Estimates, from a fitted model

Columns: ML-estimated lattice thermal conductivity [W/(m K)]; ML-estimated highest optical phonon frequency [cm⁻¹]; ML-estimated total thermal conductivity [W/(m K)]
Si0.98Sn0.02SbTe3 | 0.89 480 0.78
OsAs2Te | 4.34 280 5.1
CuIn0.7Y0.3Te2 | 1.46 200 1.3
NdP2Ag4 | 1.19 280 13
Ag0.06CuMn0.98As0.96 | 2.35 240 2.7
YbBi2Zn2 | 2.15 160 1.9
In2Mg5S6 | 2.25 360 1.4
Rb7TaP4 | 0.62 370 0.75
ErCoSb | 3.47 230 2.3
GeBi3SbSe7 | 0.61 200 0.62
Cd0.1Zn0.9Se | 8.2 230 5.2
Yb2Mn6Ge3Ir4 | 4.41 290 4.3
Mg2SrP2 | 6.4 320 6.9
Cs2CdSnTe4 | 0.417 200 0.48
CoSi0.94Ge0.06 | 7.5 440 5.8
Tb0.0425Fe4Y0.8075Ge12 | 2.14 300 4.0